SrCa2Al2P2N2O8 (space group P-1), Al–Ca antisite pair, charge: 0 by ML-r2SCAN => ΔE for site exchange of a nearby atom pair 3.20 eV
Na3AgB4H16 (space group P-1) by ML-r2SCAN => estimated band gap Eg 5.03 eV
GaInS3 (space group Cmc21) by ML-HSE06 => clamped-ion dielectric permittivity ε(∞) 5.77
LiAlTeSe (space group I212121), Li vacancy by ML-r2SCAN+rVV10 with HSE06 band edges (remark: further charges may be stable) => (0/-) acceptor level above the valence band 0.74 eV
Mo alloyed with Cd (T = 450 K) by ML-r2SCAN => grain boundary segregation free energy -1.03 eV
SrIr2GaAl (space group P4/nmm), (104)-oriented surface by ML-r2SCAN+rVV10 => E_vac − EF 3.80 eV
Ir2SnB2 (space group I4/mmm) by ML-r2SCAN+rVV10 => rigidity modulus 85 GPa
SbSe3 (space group P21/m) by ML-r2SCAN+rVV10 => Drude plasma frequency 2.69 eV
K4CuTeO6 (space group Cmme) by ML-r2SCAN+U => me* 10.5 mₑ
B2 LiTl(111) covered by tetragonal TaRu(101) by ML-r2SCAN+rVV10 (remark: this method failed a lab check) => ideal work of separation (W_sep) 2.30 J/m^2
a-WBiOx (W:Bi = 57:43) by ML-r2SCAN+rVV10 (remark: a learned potential made the glass) => energy of formation ΔEf -2.00 eV atom⁻¹
YAu2ZnSb2 (space group P-3m1) by ML-r2SCAN => rigidity modulus 14.7 GPa
C14H12ClN5 (space group P-1) by ML-r2SCAN+rVV10 => estimated band gap Eg 2.93 eV
Y3InS (space group Cmcm), (111)-oriented surface by ML-r2SCAN+rVV10 => E_vac − EF 3.35 eV
MgPt3O6 (space group C2/m) by ML-r2SCAN, quasi-harmonic to first order => direction-averaged linear expansion coefficient αL(300 K) computed with the r2SCAN functional 6.7 ×10⁻⁶ K⁻¹
LaMgCrHfO6 (space group Pc) by ML-r2SCAN+U => mh* 8.4 mₑ
Cr4C2SbAs (space group P-6m2) by ML-r2SCAN => rigidity modulus 69 GPa
La4ScSi2O10F3 (space group P21) by ML-r2SCAN => static εr 16.2
LaNiTi4 (space group Cmcm), neutral Ni monovacancy, under nickel-rich conditions by ML-r2SCAN => formation energy 2.16 eV
a-Y0.9Nb0.1O1.6/4H-SiC gate stack by ML-r2SCAN with hybrid band edges (remark: a learned potential made the glass; this method failed a lab check) => electron injection barrier -0.11 eV
Ga2RhTe (space group P-3m1) by ML-optB88-vdW => estimated band gap Eg 0.00 eV
a-Sb–Se (94 at.% Sb and 6 at.% Se) by ML-r2SCAN+D3 (remark: a learned potential made the glass) => per-atom formation energy -0.03 eV atom⁻¹
a-TaHfAlOx (Ta:Hf:Al = 53:40:7) by ML-r2SCAN with HSE06's shift (remark: a learned potential made the glass; this method failed a lab check) => estimated Tauc-plot optical bandgap 4.83 eV
Ca3Mg3Sb4 (space group I-43d) by ML-GW (G0W0 from r2SCAN) => estimated band gap Eg 1.57 eV
Cs3Pb2PaO6 (space group P-3m1) by ML-r2SCAN => electronic dielectric permittivity εel (r2SCAN meta-GGA) 3.98
Ti3RuC (space group P4/mmm) by ML-r2SCAN => enthalpy of formation -0.66 eV atom⁻¹
Cs2Cu3O2Br (space group P-3m1), (0001)-oriented surface by ML-r2SCAN => VBM depth below vacuum 3.49 eV
Ca4Ti7Co (space group P4/nmm) by ML-r2SCAN => room-temperature resistivity 81 μΩ-cm
barium telluride (space group Fm-3m), interstitial Cu atom by ML-r2SCAN+rVV10 with HSE06 band edges (remark: further charges may be stable) => (+/0) donor level above the valence band 2.10 eV
a-SiO2 covered by CuLa by ML-r2SCAN (remark: a learned potential made the glass; this method failed a lab check) => effective workfunction Φ_eff 3.09 eV
Al15WO24 (space group R32), (11-20)-oriented surface by ML-r2SCAN => surface energy per unit area 2.00 J/m^2
Li3Fe5O9 (space group C2/c), (111) surface by ML-r2SCAN => surface energy per unit area 1.05 J/m^2